Surrogate-model predictions

| crystal | space group | system | theory | result |
|---|---|---|---|---|
| monoclinic hafnium oxide | - | molybdenum–carbon defect pair (Mo_Hf–C_i) | ML-HSE06 | binding energy Eb for (Mo_Hf–C_i)^× from Mo_Hf^× + C_i^× (isolated defects minus complex) 1.09 eV |
| sapphire (alumina) | - | tungsten–yttrium defect pair (WAl–YAl) | ML-estimated HSE06 | binding energy Eb for n-type limit, EF = Ec (isolated defects minus complex) 0.78 eV |
| 4H-SiC | P63mc | B on Si's site next to W on Si's site | ML-HSE06 | binding energy Eb for EF = Ev + Eg/2 (isolated defects minus complex) 0.73 eV |
| monoclinic zirconia | - | barium–germanium defect pair (BaZr–GeZr) | surrogate HSE06 | binding energy Eb for (Ba_Zr–Ge_Zr)′′ from Ba_Zr′′ + Ge_Zr^× (isolated defects minus complex) 0.92 eV |